tetragonal Sn$_{2}$GeO$_{6}$ in P4$_{2}$/mnm, no. 136 by ML-r²SCAN -> A$_{U}$ 1.5
monoclinic Ca$_{2}$AlSnAs in P2$_{1}$/m, no. 11 by ML-r²SCAN -> A$_{U}$ 0.9
monoclinic Nb$_{9}$WO$_{25}$ in C2, no. 5 by ML-r2SCAN+U -> A$_{U}$ 0.9
tetragonal Na$_{4}$CeYIn$_{2}$S$_{8}$ in I$\bar{4}$2m, no. 121 by ML-r2SCAN+rVV10 -> A$_{U}$ 0.6
orthorhombic Ba$_{2}$Ca$_{3}$Ho$_{3}$ in Immm, no. 71 by ML-r²SCAN -> A$_{U}$ 1.7
orthorhombic AuInCrTe$_{3}$ in Cmcm, no. 63 by ML-r²SCAN -> A$_{U}$ 1.7
tetragonal Ca$_{4}$Zn$_{5}$In$_{5}$Cu$_{3}$Ir$_{3}$ in P$\bar{4}$m2, no. 115 by ML-r²SCAN -> A$_{U}$ 0.6
Sr2Fe2Pb2C in C2/m by ML-r²SCAN -> A$_{U}$ 1.3
CaCuNiP2 in I-4m2 by ML-r²SCAN -> A$_{U}$ 0.18
orthorhombic Lu$_{7}$Zr$_{38}$ScSn$_{21}$ in Pbca, no. 61 by ML-r²SCAN -> A$_{U}$ 0.4
Nd2FeInC in P4/mmm by ML-r²SCAN -> A$_{U}$ 1.2
tetragonal In$_{4}$SiSb$_{2}$S in I$\bar{4}$2m, no. 121 by ML-r2SCAN+rVV10 -> A$_{U}$ 0.8
BaFe2P3 in Cmcm by ML-r²SCAN -> A$_{U}$ 0.7
Sr2Rh2Si in C2/m by ML-r²SCAN -> A$_{U}$ 0.9
As2CuAlS5 in Cmc21 by ML-r²SCAN -> A$_{U}$ 4
orthorhombic SrMgPt in Pnma, no. 62 by ML-r²SCAN -> A$_{U}$ 0.3
monoclinic Li$_{4}$SiS$_{4}$ in P2$_{1}$/c, no. 14 by ML-r2SCAN+rVV10 -> A$_{U}$ 0.5
Rb3SbTaN7 in P-1 by ML-r2SCAN+rVV10 -> A$_{U}$ 2.3
LaMgIn2 in Cmcm by ML-r²SCAN -> A$_{U}$ 0.5
monoclinic Ti$_{2}$Cu$_{5}$MoO$_{7}$ in Pm, no. 6 by ML-r²SCAN -> A$_{U}$ 3
monoclinic Cs$_{2}$RbVO$_{4}$ in P2$_{1}$/m, no. 11 by ML-r²SCAN -> A$_{U}$ 0.9
CaHfGeSb in Cmm2 by ML-r²SCAN -> A$_{U}$ 1.2
rhombohedral Y$_{3}$Pd$_{7}$Al$_{2}$ in R$\bar{3}$m, no. 166 by ML-r²SCAN -> A$_{U}$ 0.3
monoclinic Hf$_{2}$RhGe$_{2}$ in C2/m, no. 12 by ML-r²SCAN -> A$_{U}$ 0.5
Nb2Ir9Cu in P4/mmm by ML-r²SCAN -> A$_{U}$ 0.4
cubic CaAl$_{2}$O$_{4}$ in Fd$\bar{3}$m, no. 227 by ML-r²SCAN -> A$_{U}$ 6
NaYb2AlSi8 in C2/c by ML-r²SCAN -> A$_{U}$ 0.3
monoclinic SiTi$_{2}$Te$_{4}$ in C2/m, no. 12 by ML-r²SCAN -> A$_{U}$ 0.5
tetragonal SrBVO$_{4}$ in I4mm, no. 107 by ML-r2SCAN+U -> A$_{U}$ 0.6
AgSbSe4 in P2/c by ML-r2SCAN+rVV10 -> A$_{U}$ 3
rhombohedral SrZnAl$_{2}$ in R$\bar{3}$m, no. 166 by ML-r²SCAN -> A$_{U}$ 0.4
monoclinic Sn$_{3}$Pt$_{7}$ in C2/m, no. 12 by ML-r²SCAN -> A$_{U}$ 0.4